formula; symmetry; functional; rms Fermi velocity ⟨v_F²⟩^(1/2) [×10⁵ m/s]
ZnCuSn2Ge2P2; R-3m; ML-r2SCAN meta-GGA; 7.12
Hf2AlCoIr2In2; P-4m2; ML-r2SCAN meta-GGA; 3.85
La2Au3Ge; Pmm2; ML-r2SCAN meta-GGA; 4.69
Sr2CuZrS5; Cmc21; ML-r2SCAN+rVV10; 2.52
Hf2AuIn; Pm; ML-r2SCAN meta-GGA; 4.25
Ni3Zn2Cu; P63mc; ML-r2SCAN meta-GGA; 4.36
Fe3Be2Pt2; Cmmm; ML-r2SCAN meta-GGA; 5.15
Ca4YTi5O15; C2/m; ML-r2SCAN+U; 3.42
Mg3Ni2Al; P-3m1; ML-r2SCAN meta-GGA; 6.50
CaPdSb; Fd-3m; ML-r2SCAN meta-GGA; 5.47
K3SrLa4Au12; P4/mmm; ML-r2SCAN meta-GGA; 4.82
Co8Ni23Ru; P4/mmm; ML-r2SCAN meta-GGA; 3.45
Yb2C; P-3m1; ML-r2SCAN meta-GGA; 1.93
Ag3Po2Pd3Pt; Fm-3m; ML-r2SCAN meta-GGA; 6.18
ScW2Al4; P321; ML-r2SCAN meta-GGA; 2.83
Ca5Y6Al5Ge4; Pnma; ML-r2SCAN meta-GGA; 1.84